Estimates for ideal, clean interfaces

{"formula": "LaSe (100) (Fm-3m) covered by TiW (100) (Fd-3m) [bcc (100)]", "xc": "ML-estimated r2SCAN+rVV10", "interfacial work of separation [J m⁻²]": 1.78}